Surrogate-model predictions

germanium, Cl_{Ge}–N_{i} complex | ML-HSE06 | pairing energy (neutral pair from neutral constituents, positive means attraction): 1.86 eV
polar orthorhombic hafnium dioxide (Pca21), C_{O}–Fe_{i} complex | estimated HSE06 | pairing energy (Fermi energy at mid-gap, positive means attraction): 1.83 eV